These calculated values have been blurred a little, so none is exact.

This section concerns the Fm-3m SnTe(110)/P-4m2 CdZnTe2(100) [zincblende (110)] interface, whose conduction band offset (SnTe relative to CdZnTe2) in approximate r2SCAN+rVV10 with HSE06 band edges is about -0.74 eV.
For monolayer PdSe2 on CuZn(110) (remark: the sheet didn't stay whole), the unrelaxed work of adhesion expected from approximate r2SCAN+rVV10 is about 2.69 J m⁻².
The approximate r2SCAN+rVV10 value of the interfacial work of separation for F-43m TaRuSb(110) on R-3 Ba2BiSbO6(10-14) is 2.39 J m⁻².
Modelling a V_Ga-In_Ga pair in wurtzite GaN (remark: In_Ga–v_Ga can rearrange into a lower defect) with approximate HSE, one finds that the pair binding energy (positive = bound) for neutral defects is 0.4 eV.
We consider arsenene on GaSe (remark: this method failed a lab check: barrier for holes), for which the approximate r2SCAN+rVV10 with HSE06 band edges valence band offset (GaSe relative to arsenene) is about -0.4 eV.
According to approximate PBE0, the (1+/1−) charge transition level above the VBM for an O_i-F_O pair in hexagonal La2O3 (P-3m1) (remark: the host may rearrange around F_O–O_i(+1); F_O–O_i(-1) has rearranged away from the named sites) equals 2.5 eV.
The short answer is that the approximate HSE (1+/0) charge transition level below the CBM for a S_O-Hf_Si pair in α-quartz O2Si is about 5.66 eV.
If you need the valence band offset (In0.6875Al0.3125P relative to In0.375Al0.625As) for In0.6875Al0.3125P/In0.375Al0.625As on InP(001), approximate HSE06 + spin-orbit coupling gives -0.06 eV.
The approximate HSE data give the E(interstitial in GaAs bulk) − E(main interface site) for Al0.25Ga0.75As on GaAs(001) with F incorporated interstitially at the interface (1.56×10¹⁴ per cm²) as 0.57 eV.
Using approximate r2SCAN+rVV10 with HSE06 band edges, we find that the electron barrier height for a film of Fd-3m LiZn(100) on P-4m2 CdZnTe2(100) [zincblende (110)] (remark: this method failed a lab check: a barrier's change between two metals on one substrate) is 0.29 eV.
